Formula & Space group & System & Functional & Remark & Result \\
\hline
amorphous Si47Y43Ta10 oxynitride with 32% N & - & - & ML-r2SCAN & a learned potential made the glass & predicted E$_{gap}$ (incl. tail states) 3.16 eV \\
MgCu2Ge2 & P4/mbm & - & ML-r2SCAN & - & Drude plasma energy ħΩ_p 5.68 eV \\
RuNi$_{2}$Ti$_{3}$Na$_{3}$O$_{11}$ & C2/c, No. 15 & - & ML-HSE06 & - & predicted electronic band gap 2.18 eV \\
Zn$_{4}$TeO$_{7}$ & F$\bar{4}$3m, No. 216 & - & ML-r2SCAN & - & static ε$_{r}$ 11.0 \\
Ga$_{2}$AuCuO$_{4}$ & P$\bar{3}$m1, No. 164 & - & ML-r2SCAN & - & hole effective mass 1.13 m₀ \\
Cu$_{4}$PtSr & P$\bar{6}$m2, No. 187 & - & ML-r2SCAN & - & Drude plasma energy ħΩ_p 4.96 eV \\
Au$_{17}$S$_{8}$(010) surface & P2, No. 3 & - & ML-r2SCAN & - & E$_{surf}$ 0.40 J m⁻² \\
4H-SiC covered by a-Y$_{0.7}$Si$_{0.3}$O$_{1.65}$ & - & - & ML-r2SCAN with hybrid band edges & a learned potential made the glass; this method failed a lab check & electron tunneling barrier 1.03 eV \\
W$_{2}$V$_{2}$O$_{11}$ & P$\bar{1}$, No. 2 & - & ML-r2SCAN & - & m$_{e}$* 0.96 m₀ \\
CaAuZn4 & Cmcm & Au and Ca on each other's sites, charge: 0 & ML-r2SCAN & - & antisite pair formation energy (nearby sites) 1.63 eV \\
Ir(001) on top of ZnO(11$\bar{2}$0) & - & - & ML-r2SCAN+rVV10 with HSE06 band edges & - & φ$_{Bn}$ 0.37 eV \\
GaSc$_{4}$N$_{2}$S & P$\bar{6}$m2, No. 187 & - & ML-r2SCAN & - & Drude plasma energy ħΩ_p 3.23 eV \\
Sb(01$\bar{1}$2)–1L α-In$_{2}$Se$_{3}$ (tetrahedral In down) interface & - & - & ML-r2SCAN+rVV10 with HSE06 band edges & this method failed a lab check & φ$_{Bn}$ 0.35 eV \\
Tc in the Cu matrix (T = 550 K) & - & - & ML-r2SCAN & - & Gibbs free energy of grain boundary segregation -0.30 eV \\
AgCaNaO$_{4}$ & P4$_{1}$22, No. 91 & - & ML-DD-r2SCANH with spin-orbit coupling & - & predicted electronic band gap 3.64 eV \\
CuSiAsS & R3m, No. 160 & - & ML-r2SCAN & - & hole effective mass 0.49 m₀ \\